| Formula | Space group | System | Functional | Remark | Result |
|---|---|---|---|---|---|
| NdAgSb | C2/m, #12 | - | ML-r²SCAN | - | shear modulus 33.0 GPa |
| amorphous 74.2SnO2·14.5In2O3·11.3Al2O3 | - | - | ML-r2SCAN with HSE06's shift | a learned potential made the glass; this method failed a lab check | estimated Tauc gap 2.46 eV |
| YAlC | Cmcm | (001) surface | ML-r2SCAN+rVV10 | - | surface energy 1.53 J/m² |
| cubic NaF(100)/cubic BaF2(110) junction | - | - | ML-r2SCAN+rVV10 with HSE06 band edges | - | valence offset (film less substrate) 0.33 eV |
| amorphous Fe65Lu19W16 | - | - | ML-r²SCAN | a learned potential made the glass | formation energy 0.17 eV/atom |
| ScNb2GaO8 | R-3c, #167 | pair of Sc_Nb and Nb_Sc antisite defects, charge: 0 | ML-r2SCAN+U | - | energy to exchange two nearby atoms 0.71 eV |
| hexagonal MoTe2(0001)/orthorhombic RuP2(101) junction | - | - | ML-r2SCAN+rVV10 with HSE06 band edges | - | valence offset (film less substrate) -0.14 eV |
| Sc4InTe3 | R-3m, #166 | - | ML-r2SCAN+rVV10 | - | bulk modulus 67 GPa |
| amorphous 87.6GeO2·7.9Ga2O3·4.5In2O3 | - | - | ML-r2SCAN+rVV10 | a learned potential made the glass | Young's modulus 53 GPa |
| Cr | Im-3m | dilute Ga solute | ML-r²SCAN | - | heat of solution from its element -0.15 eV |
| amorphous Ta58La30Al12 oxide | - | - | ML-r2SCAN+rVV10 | a learned potential made the glass | density 7.05 g/cm³ |
| monolayer MoSe2 on Ag(111) | - | - | ML-r2SCAN+rVV10 | - | unrelaxed work of separation 0.71 J/m² |